# Surrogate-model predictions (not simulated directly)

[ML-HSE06 on a learned potential's paths] Zn3MoP4 (Pmn21, #31), interstitial zinc diffusion, ion charge: 2, path: the easiest: migration energy barrier = 0.43 eV
[ML-r2SCAN on a learned potential's paths] U3NbC4 (Pm-3m, #221), carbon diffusion via vacancies, path: the easiest: migration energy barrier = 2.46 eV
[ML-r2SCAN on a learned potential's paths] AcTbO3 (Ibca), O migration by the vacancy mechanism, charge: -2, path: the easiest: migration energy barrier = 0.73 eV
[ML-r2SCAN on a learned potential's paths] MoO3 (R-3), O migration by the vacancy mechanism, charge: 2, path: the easiest: migration energy barrier = 0.80 eV
[ML-r2SCAN+rVV10 on a learned potential's paths] Sr2Y2Se5 (C2/m, #12), interstitial strontium diffusion, ion charge: 2, path: the easiest: migration energy barrier = 1.10 eV
[ML-HSE06 on a learned potential's paths] Ca2GeO4 (Pbam, #55), calcium diffusion via vacancies, ion charge: 2, path: the easiest: migration energy barrier = 0.52 eV
[ML-HSE06 on a learned potential's paths] Ti3MoS6 (R-3, #148), interstitial molybdenum diffusion, ion charge: 2, path: the easiest: migration energy barrier = 1.17 eV
[ML-HSE06 on a learned potential's paths] HgTa4O11 (P6322, #182), mercury diffusion via vacancies, ion charge: 2, path: the easiest: migration energy barrier = 1.25 eV